Surrogate-model predictions

ML-predicted HSE06 run on bulk 2H-WSe2, Mo on W's site next to Sn on W's site finished: binding energy, neutral complex from neutral partners = -0.17 eV
estimated r2SCAN run on rutile SnO2, diffusing As interstitials in the +1 charge state finished: migration barrier = 0.76 eV
surrogate HSE06 run on monoclinic HfO2 in P21/c, interstitial F atom adjacent to Cu at an interstitial site finished: binding energy with pair and constituents neutral = 4.36 eV
ML-estimated HSE06 run on diamond-cubic Ge in Fd-3m, Zn_Ge-K_i pair finished: pair binding energy for a Fermi level at mid-gap = 0.71 eV
ML-estimated HSE06 run on zinc-blende SiGe, complex of one N atom in an interstitial position and the Sn_Ge substitutional defect at nearest-neighbour separation, an ordered alloy (remark: shallow levels aren't counted) finished: 0/-1 charge-state transition energy above the VBM = 0.62 eV
estimated HSE06 run on fluorite CeO2, nearest-neighbor pair of a nickel atom at an interstitial site and substitutional hafnium on the cerium sublattice (remark: shallow levels aren't counted) finished: transition level above valence band (+1/0) = 2.53 eV
ML-predicted HSE06 run on zinc-blende GaAs in F-43m, first-neighbour pair formed by one F atom in place of a host As atom and Se occupying one As site finished: binding energy (positive if they attract) (F_As(0) + Se_As(+1) → F_As–Se_As(+1)) = 0.48 eV
surrogate HSE06 run on SiC, vacancy-mediated O_C (V_C partner) [0], 3C finished: kinetic barrier to long-range diffusion = 4.06 eV
ML-HSE06 run on tetragonal SrTiO3, substitutional Ge on the Ti site directly beside As occupying one O site finished: binding energy for As_O(-1) + Ge_Ti(0) → As_O–Ge_Ti(-1) = 0.22 eV
estimated HSE06 run on sinoite (Si2N2O), substitutional Li on the Si sublattice beside a F_O substitution (remark: shallow levels aren't counted) finished: thermodynamic charge transition level (-1/-2) from the valence band = 2.23 eV
ML-predicted r2SCAN run on GeO2, C interstitial carrying total charge -2, rutile finished: hopping barrier for long-range diffusion = 1.71 eV
surrogate HSE06 run on InGaZnO4 in P2/m, complex of W occupying one Ga site and the Ta-on-Zn substitution at nearest-neighbour separation, an ordered alloy (remark: shallow levels aren't counted) finished: +5/+4 level, VBM-referenced = 1.65 eV
ML-HSE06 run on In0.5Ga0.5As, with In and Ga in alternate (001) planes (the real alloy is mostly random), Cd on Ga's site next to Y on Ga's site finished: binding energy for E_F pinned at mid-gap = -0.04 eV
ML-HSE06 run on α-quartz SiO2, S on O's site next to interstitial Be finished: binding energy at E_F = the conduction band's bottom = 0.35 eV
surrogate r2SCAN run on BAs in F-43m, Se migration by the interstitial mechanism, zinc-blende, charge 0 finished: energy barrier for diffusion (excluding formation) = 1.62 eV
ML-estimated HSE06 run on α-Al2O3, Si in interstitial configuration in the +2 charge state finished: migration barrier = 2.62 eV
surrogate HSE06 run on wurtzite GaN, B_Ga-W_Ga complex (remark: shallow levels aren't counted) finished: +2/+1 level relative to the VBM = 1.92 eV
ML-predicted HSE06 run on wurtzite BeO, In on Be's site next to Si on O's site (remark: shallow levels aren't counted) finished: (+1/0) level measured from the valence band maximum = 3.85 eV
ML-predicted HSE06 run on hafnon, HfSiO4, 1NN complex of the P_Si substitutional defect with Ga substituting for Hf finished: reaction energy gain for Ga_Hf(0) + P_Si(+1) → Ga_Hf–P_Si(+1) = 0.24 eV
ML-HSE06 run on GaSb-I, complex of Mo occupying one Ga site and Zn at a site normally held by Ga at nearest-neighbour separation finished: E_B (neutral) = 0.58 eV
ML-predicted HSE06 run on ZrSiO4, diffusing Fe interstitials [+1], zircon-type finished: migration barrier = 0.42 eV
estimated r2SCAN run on ZnSe in F-43m, Nb migration by the vacancy mechanism, zinc-blende, on Zn's site, paired with a vacancy of Zn, charge +1 finished: migration enthalpy = 1.7 eV
ML-HSE06 run on bulk 2H-WS2, lithium in place of one tungsten atom next to interstitial sulfur (remark: shallow levels aren't counted) finished: transition level above valence band (-1/-2) = 1 eV
estimated HSE06 run on wurtzite AlN in P63mc, nearest-neighbour pair of the Ti-on-Al substitution and Br on the N sublattice (remark: shallow levels aren't counted) finished: position of the +2/+1 level above the VBM = 3.39 eV
ML-HSE06 run on zinc-blende GaP, Pt(i)^+2 finished: migration energy = 1.1 eV
surrogate HSE06 run on wurtzite ZnO, N_i interstitial beside Ta in place of one Zn atom finished: fixed-charge binding energy for Ta_Zn(+2) + N_i(-1) → Ta_Zn–N_i(+1) = 1.95 eV
ML-estimated r2SCAN run on cubic BN, diffusing Ge interstitials in the 0 charge state finished: long-range migration barrier = 1.75 eV
ML-HSE06 run on diamond, single Ge atom replacing C immediately neighbouring a vacancy on the C sublattice finished: binding energy (positive if they attract) (Ge_C(0) + v_C(-2) → Ge_C–v_C(-2)) = 8.46 eV
surrogate HSE06 run on β-Si3N4, Cd on Si's site next to interstitial K (remark: shallow levels aren't counted) finished: thermodynamic +1/0 level above the valence band = 0.34 eV
surrogate r2SCAN run on CdTe in F-43m, vacancy-mediated N diffusion, zinc-blende, on Te's site, paired with a vacancy of Te, charge +3 finished: rate-limiting migration barrier = 1.25 eV
ML-estimated HSE06 run on rhombohedral LaAlO3, Zr_La-V_Al complex finished: binding energy associated with Zr_La(+1) + v_Al(0) → Zr_La–v_Al(+1) = 0.55 eV
ML-estimated r2SCAN run on AlAs, diffusing Cu interstitials [0], zinc-blende finished: diffusion barrier = 0.39 eV